These calculated values have been blurred a little, so none is exact.

Question: For a complex of a Zr-on-La substitution and a Hf-on-La substitution (Zr_La–Hf_La) in hexagonal lanthana, what is the binding energy (positive if they attract) (Hf_La(-1) + Zr_La(-1) → Hf_La–Zr_La(-2)) in approximate HSE06 hybrid DFT? Answer: 0.3 eV.
The hole barrier that approximate r2SCAN with HSE06 band edges assigns to NbSn2 deposited on GaP (110) (remark: this method failed its lab check) is about 0.96 eV.
Result for Al for Si in plane 3 (site 1, with 1 Ge and 3 Si as neighbours) at a contact of amorphous Ti0.50(Si,Ge)0.50 on Si0.5Ge0.5, wide sample 3, approximate r2SCAN (VASP, unrelaxed, k points: 3) level, segregation energy from the bulk: about -0.2 eV.
The approximate r2SCAN+rVV10 with HSE06 band edges conduction offset (film less substrate) for a P6/mmm Li3N (10-10)/R-3c LaAlO3 (01-12) junction is about -0.7 eV.
Question: For a BiBrTe/GaSe van der Waals heterostructure, what is the electron barrier from the lower sheet into the upper in approximate r2SCAN+rVV10 with HSE06 band edges? Answer: -0.86 eV.
Modelling a complex of a Ti-on-Hf substitution and a F-on-O substitution (Ti_Hf–F_O) in hafnon (hafnium silicate) with approximate HSE06 hybrid DFT, one finds that the metastable transition level above valence band (-2/-3) is about 6.54 eV.
The approximate HSE06 hybrid DFT value of the metastable transition level below conduction band (0/-1) for S on O's site next to interstitial Cu in monoclinic HfO2 (P21/c) (remark: a level of S_O–Cu_i may be missing) is 0.62 eV.
Estimated conduction offset (film less substrate) for a Fm-3m SnTe (100)/R-3m CuInO2 (01-12) junction (approximate r2SCAN+rVV10 with HSE06 band edges): about 0.17 eV.
We consider the Co Σ5(310) GB with C inserted into cavity 1, for which the approximate r2SCAN meta-GGA segregation energy per defect is about -1.14 eV.
